1. AgCdF3 (space group R-3), (Ag_Cd + Cd_Ag) defect complex, charge: 0: ML-r2SCAN meta-GGA ΔE for site exchange of a nearby atom pair 0.76 eV
2. Ti2Ga3 in contact with GaSb(110): ML-r2SCAN meta-GGA energy per unit interface area 0.99 J m-2
3. interface of In0.25Ga0.75As0.3125Sb0.6875 with In0.5Al0.5As0.5Sb0.5 grown on In0.25Ga0.75Sb(001): ML-HSE06 + spin-orbit coupling (remark: this method failed a lab check) conduction band offset ΔEc (positive if lower in In0.25Ga0.75As0.3125Sb0.6875) 0.41 eV
4. Ir(001) on Na2O(110) (antifluorite structure): ML-r²SCAN+rVV10 with HSE06 band edges n-type barrier height 0.96 eV
5. amorphous Co48Hf33Ta19 oxide: ML-r²SCAN+rVV10 (remark: a learned potential made the glass) energy of formation from the elements -2.82 eV/atom
6. amorphous Ge88Sc12 oxynitride with 29% N: ML-r2SCAN meta-GGA (remark: a learned potential made the glass) form. energy -1.74 eV/atom
7. MgHfTeO6 (space group P4_2nm): ML-HSE06 hybrid DFT predicted VBM–CBM gap 4.45 eV
8. Sc6Rh7In16 (space group Fm-3m), V_In^{0} defect, In-rich: ML-r2SCAN meta-GGA ΔEf 0.94 eV
9. Rh2Ge on GaP(001): ML-r2SCAN meta-GGA energy per unit interface area 0.64 J m-2
10. R-3m Bi(0001) on I4/mmm Bi2O2Se(112): ML-r²SCAN+rVV10 (remark: this method failed a lab check) work of interfacial separation 0.45 J m-2
11. Cs2Sn(IO3)6 (space group R-3), carriers: electrons: ML-HSE06 with spin-orbit coupling where it matters, over all directions average electron effective mass 1.24 m₀
12. CaHfPd2 (space group P4/mmm): ML-r2SCAN meta-GGA electrical resistivity at 300 K 16.7 μΩ·cm